Surrogate-model predictions

fcc Pd(110)/orthorhombic InOF(011) / surrogate r²SCAN+rVV10 (remark: this method failed a lab check: work of separation) / W_sep 1.3 J/m2
hexagonal Re(0001)/cubic Mg₂Sn(110) / surrogate r²SCAN+rVV10 (remark: this method failed a lab check: work of separation) / W_sep 2.5 J/m2